compound & symmetry & case & method & remark & result \\
\hline
ZrNb2Si2 & Immm & - & ML-r²SCAN & - & intrinsic resistivity at 300 K 20.3 μΩ-cm \\
LaAsTe (001) [Pnma] deposited on BaTiO3 (100) [P4mm] & - & - & ML-r2SCAN+rVV10 & this method failed a lab check & work of separation per unit area 1.31 J/m^2 \\
Ta2Se3 (10-1) [P21/m] deposited on ScSb (100) [Fm-3m] & - & - & ML-r2SCAN+rVV10 & this method failed a lab check & work of separation per unit area 0.46 J/m^2 \\
Na2V7Se14S5 & I-42m & - & ML-r2SCAN+D4 & - & heat of formation -0.81 eV per atom \\
Ba2LaNbO6 & Fm-3m & (110) surface, from the bulk band edges & ML-HSE06 & - & ionisation energy 6.02 eV \\
AgLuS2 & C2/c & - & ML-HSE06 & - & electronic dielectric constant 6.29 \\
ordered MgSi0.5Ge0.5P2 & I-42d & Si vacancy defect & ML-r2SCAN with HSE06 band edges & further charges may be stable & donor level (+/0) above E_v 0.66 eV \\
junction between In0.375Ga0.625As0.25Sb0.75 and In0.9375Ga0.0625As0.3125P0.6875 on a (001) InP substrate & - & - & ML-HSE06+SOC & this method failed a lab check & barrier height for holes going from In0.375Ga0.625As0.25Sb0.75 to In0.9375Ga0.0625As0.3125P0.6875 1.03 eV \\